Crystal, Symmetry, Method, Estimated band gap [eV]
KLi3Np4Tl4Cl24, No. 1, ML-HSE, 2.93